A machine-learned model estimated all of the following values to approximate the stated functional; they are not calculations or measurements. Some random noise has been added.

The energy of segregation (dopant at the optimal interface site minus dopant in the semiconductor) for interstitial sodium at the interface of Si(001) with an overlayer of Cu (fcc) (remark: an idealized interface), according to estimated r2SCAN meta-GGA, is -1.11 eV.
Q: What is the estimated r2SCAN meta-GGA dopant segregation energy for the Ag_i defect at the buried interface of Yb<sub>3</sub>Si<sub>5</sub>-covered Ge(001) (remark: an idealized interface)? A: about -1.4 eV.
When Ca(001) deposited over a sheet density of 2.4e14 oxygen atoms per cm² on ScB<sub>2</sub>(10-11) (remark: not checked against measurements) is treated with estimated r2SCAN meta-GGA, the work of adhesion (energy per area to part the interface into relaxed surfaces, leaving the impurity where the energy is lower) is 1.7 J/m^2.
What does estimated r2SCAN meta-GGA give for the solute segregation energy (energy with the dopant at its preferred interface site less that with it in the semiconductor) of sulfur occupying one Si site sitting between the Ni<sub>2</sub>Ge (Co2Si type) film and the Si(110) surface (remark: an idealized interface)? -2.4 eV.
The estimated r2SCAN meta-GGA number for the best-site segregation energy of a single carbon atom replacing Si at the interface that Si(001) forms with Ta<sub>2</sub>Si (remark: an idealized interface) is -1.0 eV.
For a system consisting of α-silicon nitride-structured Si<sub>3</sub>N<sub>4</sub>(0001) coated with Li(110), with 1.3e15 nitrogen atoms per square centimetre at the boundary (remark: not checked against measurements), the estimated r2SCAN meta-GGA relaxed adhesion energy (work per area to split the interface, minimized over which surface keeps the impurity) is 0.76 J/m^2.
The binding energy Eb for neutral pair from neutral constituents (isolated defects minus complex) for scandium at the silicon position adjacent to hafnium at an interstitial site in zinc-blende SiGe (ordered alloy), according to estimated HSE06 hybrid DFT, is 1.9 eV.
The estimated r²SCAN+rVV10 value of the work of adhesion (energy per area to part the interface into relaxed surfaces, leaving the impurity where the energy is lower) for Ag(001) on TiC(001) with manganese impurities at 1.2e15 cm⁻² trapped beneath the film (remark: this method has passed no lab check, and failed one on pairs that react) is about 2.90 J/m^2.
The segregation energy (best interface site versus semiconductor bulk, negative values favour pile-up) obtained with estimated r2SCAN meta-GGA for interstitial ruthenium located at the Si(001)/YSe boundary (remark: an idealized interface) is about -1.7 eV.
